{"compound": "AgF6Rb2Y", "space_group": "P21/c", "method": "ML-HSE", "remark": "without LO-TO splitting", "ω_max(Γ) [cm⁻¹]": 496}
{"compound": "amorphous Zn63Al22W15 oxide", "method": "ML-r²SCAN with HSE06's shift", "remark": "a learned potential made the glass; this method failed a lab check", "predicted E_Tauc [eV]": 3.78}